Output of a DFT surrogate for possibly hypothetical materials:

At the ML-r2SCAN+rVV10 level, amorphous ZrO2-MgO-WO3 (36 mol% MgO and 5 mol% WO3, balance ZrO2) (remark: a learned potential made the glass) shows a density (d) of 4.99 g/cm³.
According to ML-r2SCAN+rVV10, the Li2O(110)–CuPd(110) interface (remark: this method failed a lab check) has a work of separation of 1.25 J/m².
At the ML-HSE level, La substituting for Sr (La_Sr) in monoclinic SrMg3TiN4 (Cm) (remark: further charges may be stable) shows a trap level E_t − E_v (+/0) of 3.03 eV.
According to an ML model of a dielectric-dependent hybrid + SOC, the Ba0.5Sr0.5TiO3–LaScO3 heterointerface on SrTiO3(001) (remark: this method failed a lab check) has a valence band offset of Ba0.5Sr0.5TiO3 with respect to LaScO3 of 0.24 eV.
At the ML-r²SCAN level, the (01-12) rhombohedral Hf2Co17 surface (R-3m) shows a specific surface energy of 2.46 J/m².
According to ML-HSE, the (01-15) rhombohedral Ba2Mg(LaO3)2 surface (R-3m) (from the bulk band edges) has an ionisation energy of 4.61 eV.
At the ML-r²SCAN level, monoclinic Cu7HgGe14Se29 (P2/m) shows a shear modulus of 15.8 GPa.
At the ML-r²SCAN level, a crystalline TiC gate electrode on a-SiO2 (remark: a learned potential made the glass; this method failed a lab check) shows an EWF of 4.65 eV.
According to ML-r2SCAN+rVV10 with HSE06 band edges, Fmmm Cs2P3(001) on R3m BaTiO3(11-20) has a valence band offset of Cs2P3 with respect to BaTiO3 of 3.44 eV.
At the ML-r2SCAN+rVV10 with HSE06 band edges level, the cubic Pt(100)/orthorhombic Sr2In2O5(100) contact (remark: this method failed a lab check) shows a Schottky barrier Φ_n of 1.50 eV.
At the ML-r²SCAN level, rhombohedral LaSc2Ta3Fe12 (R-3c) shows a shear modulus of 76 GPa.
At the ML-r²SCAN level, orthorhombic BaRa2Be4Si4B4O21 (Pmn2_1) shows an ε_inf of 2.98.
At the ML-r²SCAN level, amorphous Ni69B11Y16Ta4 (remark: a learned potential made the glass) shows an energy of formation of -0.22 eV per atom.
At the ML-HSE level, triclinic Rb3Co3PbBr8Cl5 (P-1) shows a predicted bandgap of 1.67 eV.
At the ML-r2SCAN+rVV10 with HSE06 band edges level, trigonal MgCl2(0001) on orthorhombic Ag3PSe4(010) shows a valence band offset of MgCl2 with respect to Ag3PSe4 of -3.27 eV.
At the ML-r2SCAN with HSE06 band edges level, a P vacancy (V_P) in cubic Ga8PAs7 (F-43m) (at the chemical potential limit most favorable to the defect) (remark: further charges may be stable) shows a defect formation energy at mid-gap of 2.60 eV.
At the ML-r²SCAN level, C4H6O2N4 (Cmcm) shows a hole effective mass m_h* of 3.02 m_0.
According to ML-r²SCAN, the (110) tetragonal Mg2Cd2CuRh surface (P4/mmm) has a workfunction of 4.02 eV.
At the ML-r²SCAN level, a neutral Sr vacancy (V_Sr) in orthorhombic Sr3Ni4Sn4 (Immm) (Sr-rich) shows a formation enthalpy of 2.93 eV.
At the ML-r²SCAN level, an Y3Ca gate electrode on a-HfO2 (remark: a learned potential made the glass; this method failed a lab check) shows an EWF of 3.24 eV.
According to ML-r2SCAN+rVV10 with HSE06 band edges, cubic GaSb(110) on orthorhombic Ba2In2O5(100) has a valence band offset of GaSb with respect to Ba2In2O5 of 1.31 eV.
At the ML-r2SCAN+rVV10 with HSE06 band edges level, Ru(10-11)/single-layer WSe2 (remark: this method failed a lab check) shows a Schottky barrier Φ_n of 0.87 eV.
At the ML-r²SCAN level, monoclinic SnSi(PO4)2 (C2/m) shows a hole effective mass m_h* of 2.51 m_0.
According to ML-r2SCAN+rVV10 with HSE06 band edges, tetragonal Cu2CdGeSe4(001) on cubic InP(110) has a valence band offset of Cu2CdGeSe4 with respect to InP of 0.36 eV.